# Machine-learning estimates for known or invented materials

CrSnSe2 (R-3m) by ML-DFT (r2SCAN) → imaginary part of the dielectric constant due to interband transitions at 2 eV 12.2
YScAl$_2$ intermetallic (Cmcm, #63) by ML-DFT (r2SCAN) → imaginary part of the dielectric constant due to interband transitions at 2 eV 22.1
Ag$_2$Au$_7$B$_2$Ca$_9$PdSc$_2$ (P3m1, #156) by ML-DFT (r2SCAN) → imaginary part of the dielectric constant due to interband transitions at 2 eV 10.7
Zr2Nb2PdRu2 (Pm-3m) by ML-DFT (r2SCAN) → imaginary part of the dielectric constant due to interband transitions at 2 eV 23.5
GaCu intermetallic (P6$_3$/mmc, #194) by ML-DFT (r2SCAN) → imaginary part of the dielectric constant due to interband transitions at 2 eV 25.5
SrIrZn2Al (Imm2) by ML-DFT (r2SCAN) → imaginary part of the dielectric constant due to interband transitions at 2 eV 13.9
BaAu$_5$In$_2$ intermetallic (Immm, #71) by ML-DFT (r2SCAN) → imaginary part of the dielectric constant due to interband transitions at 2 eV 16.4
niobium molybdenum carbide NbMoC$_2$ (R$\bar{3}$m, #166) by ML-DFT (r2SCAN) → imaginary part of the dielectric constant due to interband transitions at 2 eV 17.7
Mn$_9$Co$_4$Ga$_{11}$ intermetallic (Cmmm, #65) by ML-DFT (r2SCAN) → imaginary part of the dielectric constant due to interband transitions at 2 eV 20.0
Ti$_3$TaRu$_4$ intermetallic (R$\bar{3}$m, #166) by ML-DFT (r2SCAN) → imaginary part of the dielectric constant due to interband transitions at 2 eV 34.3
CaLaAl$_2$ intermetallic (Fm$\bar{3}$m, #225) by ML-DFT (r2SCAN) → imaginary part of the dielectric constant due to interband transitions at 2 eV 30.2
LuHfNiIr intermetallic (F$\bar{4}$3m, #216) by ML-DFT (r2SCAN) → imaginary part of the dielectric constant due to interband transitions at 2 eV 9.0
Ca$_2$Rh$_4$MgAu$_3$ intermetallic (P$\bar{4}$m2, #115) by ML-DFT (r2SCAN) → imaginary part of the dielectric constant due to interband transitions at 2 eV 17.4
strontium magnesium zinc selenide Sr$_4$Mg$_8$Zn$_9$Se$_6$ (P4$_3$32, #212) by ML-DFT (r2SCAN) → imaginary part of the dielectric constant due to interband transitions at 2 eV 14.7
LaPdCuSn$_2$ intermetallic (I$\bar{4}$m2, #119) by ML-DFT (r2SCAN) → imaginary part of the dielectric constant due to interband transitions at 2 eV 13.4
Zr$_2$CoRh intermetallic (P$\bar{6}$m2, #187) by ML-DFT (r2SCAN) → imaginary part of the dielectric constant due to interband transitions at 2 eV 23.6
HfRhZn (P-62m) by ML-DFT (r2SCAN) → imaginary part of the dielectric constant due to interband transitions at 2 eV 13.1
Pr$_4$Y$_2$Zn$_{48}$Cu$_3$ intermetallic (P3m1, #156) by ML-DFT (r2SCAN) → imaginary part of the dielectric constant due to interband transitions at 2 eV 29.8
ZnSi12P12H3Pd3Au21 (P4/nmm) by ML-DFT (r2SCAN) → imaginary part of the dielectric constant due to interband transitions at 2 eV 17.7
Bi4GeTe3 (Cmmm) by ML-r²SCAN+rVV10 → imaginary part of the dielectric constant due to interband transitions at 2 eV 23.0
Cu$_8$SbY$_3$ (P3m1, #156) by ML-DFT (r2SCAN) → imaginary part of the dielectric constant due to interband transitions at 2 eV 19.1
BMo$_2$Sc$_5$Tl$_3$U (P4/mmm, #123) by ML-DFT (r2SCAN) → imaginary part of the dielectric constant due to interband transitions at 2 eV 22.0
NbRuCu intermetallic (Cmcm, #63) by ML-DFT (r2SCAN) → imaginary part of the dielectric constant due to interband transitions at 2 eV 32.5
Ca$_2$AgSn intermetallic (Amm2, #38) by ML-DFT (r2SCAN) → imaginary part of the dielectric constant due to interband transitions at 2 eV 15.4
rubidium titanium selenide RbTiSe$_2$ (R$\bar{3}$m, #166) by ML-r²SCAN+rVV10 → imaginary part of the dielectric constant due to interband transitions at 2 eV 1.48
InLa$_2$Pd$_2$Rh$_4$Sb$_3$Sn (R3m, #160) by ML-DFT (r2SCAN) → imaginary part of the dielectric constant due to interband transitions at 2 eV 13.9
strontium zinc silicide Sr$_4$Zn$_3$Si (Pmm2, #25) by ML-DFT (r2SCAN) → imaginary part of the dielectric constant due to interband transitions at 2 eV 9.5
ordered Sr$_{0.25}$Ca$_{0.75}$Ag (P4/mmm, #123) by ML-DFT (r2SCAN) → imaginary part of the dielectric constant due to interband transitions at 2 eV 9.4
ErCu4Zn8 (I4/mmm) by ML-DFT (r2SCAN) → imaginary part of the dielectric constant due to interband transitions at 2 eV 11.7
calcium niobium ruthenium phosphide CaNbRuP$_2$ (I$\bar{4}$m2, #119) by ML-DFT (r2SCAN) → imaginary part of the dielectric constant due to interband transitions at 2 eV 15.2
Ge$_2$P$_3$Se (P4mm, #99) by ML-DFT (r2SCAN) → imaginary part of the dielectric constant due to interband transitions at 2 eV 15.1
calcium palladium germanide CaPd$_6$Ge$_4$ (P$\bar{6}$m2, #187) by ML-DFT (r2SCAN) → imaginary part of the dielectric constant due to interband transitions at 2 eV 16.0